| compound | symmetry | functional | shear modulus G [GPa] |
|---|---|---|---|
| TaSi2C | Pmma | ML-r2SCAN meta-GGA | 125 |
| Mg6SrAl2 | P-62m, #189 | ML-r2SCAN meta-GGA | 23.0 |